Formula; Space group; Case; Theory; Remark; Result
largely disordered Cd/HfSiO₄ interface, with 2 O/nm² at the interface; -; -; ML-r²SCAN; a learned potential made the glass; unrelaxed work of separation 1.51 J/m²
junction between ZnMgSe (75% Zn) and SiGe (21.875% Ge) (substrate: Si₀.₇₅Ge₀.₂₅(001)); -; -; ML-HSE06+SOC; this method failed a lab check; electron barrier from the first layer into the second -0.25 eV
TaRuNb₃Ge; P6₃mc; (112̄0) facet; ML-r2SCAN+rVV10; -; work function 3.99 eV
largely disordered MgRu/Al₂O₃ interface, with 7 O/nm² at the interface; -; -; ML-r²SCAN; a learned potential made the glass; unrelaxed work of separation 3.57 J/m²
SiO₂(001) (I4̄2d)/hexagonal ZnS(101̄0) [4H polytype] stack, lattice match 3; -; -; ML-r2SCAN+rVV10 with HSE06 band edges; -; valence offset (film less substrate) -2.65 eV
Zn₅Ag₁₀Sn₃Ge₂S₂₀; P1̄; -; ML-G0W0 with spin-orbit coupling; -; predicted band gap 1.78 eV
Zn₃Ag₈HgPb₄Se₈S₈; P1; -; ML-r²SCAN; -; formation energy -0.33 eV per atom
Sr₂HfSi₂O₈; R3̄m; (0001) facet; ML-r²SCAN; -; surface energy 0.81 J/m²
YScTeO₆; P3̄1c; (0001) facet, from the bulk band edges; ML-r2SCAN+rVV10; -; ionization energy 7.23 eV
TiSi2-type RuAl₂(001) covered by fcc Al(111); -; -; ML-r2SCAN+rVV10; this method failed a lab check; work of separation 2.81 J/m²
Mg₂GaAgTe₄; P2₁/c; -; ML-r²SCAN; -; hole mass 0.94 m_e
MnSi₂Ni₃C₄N₈; P2₁; (101̄) facet; ML-r2SCAN+rVV10; -; ionization energy 5.12 eV